Estimates, from a fitted model

# ML-estimated isotropic shear modulus [GPa]; ML-estimated enthalpy of formation ΔH_f [eV/atom]
ZrC0.47N0.47 = 174, -1.58
Sr(HO)2 = 19.6, -2.01
Pt0.01Ni0.99 = 83, -0.01
Ag6In5 = 19.2, -0.05
Cmmm Mn2AlGe2 = 61, -0.20
Mg3PdRu3F20 = 25.2, -2.49
Ca0.9Sr0.1HfO3 (Pnma, orthorhombic) = 99, -3.72
sulfur monoxide (SO) = 6.5, -0.85
SrAsAu = 35.6, -0.91
Te2ZnO7 = 62, -1.21
Fm-3m Eu0.5Yb0.5 = 9.6, -0.08
Hf0.85Nb0.15C0.97 = 200, -1.05
ScBr3 = 10.0, -1.99
Zn4P = 33.1, -0.06
Zn2Sb0.4356As0.0044Ge0.55Bi0.01 = 28.5, -0.02
Ni4Sb8.4Sn3.6 = 40.0, -0.24
Sc2SrAl2O7 = 94, -3.63
Li5Ge2F13 = 25.9, -3.03
EuYO3 = 68, -3.73
Pd(VF6)2 = 12.1, -2.46
NbSbPt = 52, -0.53
Sm2AlGe2 = 49.9, -0.82
I3N = 5.3, 0.35
Ta3GaAs2 = 85, -0.46
Er2S5O13 = 15.0, -2.04
FeNiAs = 45.8, -0.24
Ni0.9Cu0.1S2 = 48.9, -0.39
Mg2Ge0.79Si0.02Sn0.18S0.01 = 43.1, -0.35
TeAlNi4 = 41.8, -0.36
Ba2La0.7Cr0.3SO6 = 35.0, -2.84
Cu6In5 = 35.1, -0.06
RbYb2Ag3Te5 = 14.5, -0.92